| compound | space group | system | theory | remark | result |
|---|---|---|---|---|---|
| a-SiO2-Al2O3-HfO2-ZrO2 (molar ratio 50.9:15.6:25.4:8.1) | - | - | ML-r2SCAN+rVV10 | a learned potential made the glass | density 4.25 g/cm³ |
| orthorhombic NiZn2O3 | Cmc21 | - | ML-r2SCAN+rVV10 | - | bulk modulus 153 GPa |
| monolayer arsenene on Ru(0001) | - | - | ML-r2SCAN+rVV10 with HSE06 band edges | this method failed a lab check | electron barrier 0.86 eV |
| cubic W | P4132 | dilute limit of Bi doping | ML-r2SCAN | - | heat of solution from its element 3.84 eV |
| a-Hf0.87Ti0.13O1.41N0.4 | - | - | ML-r2SCAN with HSE06's shift | a learned potential made the glass; this method failed a lab check | predicted Tauc gap 3.49 eV |
| trigonal Ta6Sr2N9(0001) slab | P-3m1 | - | ML-r2SCAN | - | work function 2.98 eV |
| orthorhombic BaCa2Ga2Ag | Pmm2 | - | ML-r2SCAN | - | plasma frequency 2.76 eV |
| a-Se43As32Sb14Te11 | - | - | ML-r2SCAN+rVV10 | a learned potential made the glass | Young's modulus 17.7 GPa |
| Mn2ZnCu2 | P4/nmm | (110) surface | ML-RPBE | - | adsorption energy of H by RPBE -0.33 eV |
| hexagonal Ag3B5O9(11-22) slab | P-6m2 | from the bulk band edges | ML-r2SCAN | - | ionization potential 5.95 eV |
| LaPd on top of a-Al2O3, with 7 O/nm² at the interface | - | - | ML-r2SCAN | a learned potential made the glass | unrelaxed work of separation 2.93 J/m² |
| monoclinic ordered BaSmGa0.75Al0.25O4 | Cm | - | ML-r2SCAN, over all directions | - | electron effective mass 0.76 m_e |